Please note that all values here are machine-learned estimates of the indicated method's results, not actual calculations or measurements. Some random noise has been added.

For the relaxed separation work of Sn(100) on Sc-ended ScB2(0001) (aluminium diboride structure) with 1.25 ML of H between them (remark: not checked against measurements), ML-predicted r2SCAN yields 0.33 J/m².
The predicted relaxed work of separation for a layer of Sb(0001) on a substrate of B-ended aluminium diboride-type ScB2(11-21) with Mn at a dose of 1.1e15 cm^-2 sandwiched between them (remark: not checked against measurements), using ML-predicted r2SCAN, is 2.39 J/m2.
Turning to a film of TiN(001) on C49-type TiSi2(001) with 1.3e15 atoms/cm² of F at the interface (remark: this method has passed no lab check, and failed one on pairs that react), the ML-predicted r2SCAN+rVV10 relaxed interfacial work of separation amounts to 1.2 J/m2.
Applied to α-silicon nitride-type Si3N4(0001) coated with Li(110), with N at 12.5 atoms per nm² at the boundary (remark: this method failed its lab check), ML-predicted r2SCAN+rVV10 gives the relaxed adhesion energy (work per area to split the interface, minimized over which surface keeps the impurity) as 0.94 J/m².
Going by ML-predicted r2SCAN+rVV10, the interfacial work of separation for K(110) in contact with N-ended ε-Fe2N-type Ta2N(0001) across an interface containing 0.33 ML of Mg (remark: this method has passed no lab check, and failed one on pairs that react) should be 0.93 J/m².
For the relaxed interfacial work of separation of the Pb(001)/Sn-ended Zr2SnC(0001) (211 MAX structure) boundary decorated with 6.6e14 atoms/cm² of F (remark: this method has passed no lab check, and failed one on pairs that react), ML-predicted r2SCAN+rVV10 yields about 0.98 J/m2.
The film-substrate work of separation (including relaxation, with the impurity remaining on the surface where it is more stable) obtained with ML-predicted r2SCAN+rVV10 for the Pd(111)-on-monoclinic tungsten trioxide-type WO3(010) interface carrying 10.8 atoms/nm² of S (remark: this method failed a lab check: a work of adhesion's change between two substrates) is about 0.62 J/m².
Here the relaxed work of separation for Nb(110) on TiN(110) (rock salt structure) with Cl at an areal density of 3.4 nm^-2 trapped beneath the film (remark: not checked against measurements) is given by ML-predicted r2SCAN as about 1.5 J/m2.
The entry for MoC(10-10) (tungsten carbide structure) covered first with B at 8.5 atoms per nm² and then with Ba(110) (remark: not checked against measurements) records the ML-predicted r2SCAN work of separation (relaxed, with the impurity staying on whichever surface gives the lower energy) as about 2.68 J/m2.
Question: For a layer of RuAl(110) on a substrate of LaAlO3(10-14) (rhombohedral perovskite structure) with Cl impurities at 1.2e15 cm⁻² sandwiched between them (remark: not checked against measurements), what is the work of separation (relaxed separated slabs minus the joined interface, per unit area, with the impurity on its preferred side) in ML-predicted r2SCAN? Answer: 0.7 J/m2.
ML-predicted r2SCAN predicts the relaxed work of separation for ZrO2(101) (tetragonal zirconia structure) coated with Ta(110), with O at a coverage of 3/4 ML at the boundary (remark: not checked against measurements) to be 1.1 J/m2.
System: the Sn(100)/β-gallia-type Al2O3(100) junction incorporating O at a coverage of 0.30 ML (remark: not checked against measurements); functional: ML-predicted r2SCAN; relaxed film-substrate work of separation: about 0.32 J/m2.
